# Estimates from a network trained on simulations for possibly hypothetical materials (not first-principles results)

With ML-r²SCAN, we obtain for SrAg4Si2 (No. 65) a G-modulus of 36 GPa.

Calculations on Sn3(AsO4)2 (No. 14) with ML-r²SCAN+U yield a G-modulus of 12 GPa.